The following values are all machine-learning estimates of the named functional's results, rather than calculations or measurements. Some random noise has been added.

Property: work of separation (relaxed, with the impurity staying on whichever surface gives the lower energy); system: the interface between TiN(001) and α-cristobalite-type SiO2(001) containing O at a coverage of 1/2 ML (remark: not checked against measurements); ML-r2SCAN value: 1.86 J/m².
For a complex of the Ta_i defect and the Pt-on-Si substitution at nearest-neighbour separation in Si2N2O (Cmc21), the neutral binding energy (referenced to the two isolated neutral defects, positive if pairing is favoured) at the ML-HSE06 level of theory is 9.0 eV.
The defect-defect binding energy that ML-HSE06 assigns to one Au atom in place of a host Ga atom and the Cd_Ga substitutional defect side by side in β-Ga2O3 (remark: all defects neutral) is about 0.7 eV.
The defect-pair binding energy (all species neutral, positive for attraction) obtained with ML-HSE06 for the Pt-on-Ge substitution with Sr substituting for Ge as its nearest neighbour in germanium is 1.54 eV.
With the ML-HSE06 functional, the binding energy (neutral pair relative to its separate neutral parts, positive if bound) for a defect pair in zinc-blende ZnTe with a single S atom replacing Te next to Si occupying one Te site works out to -0.25 eV.
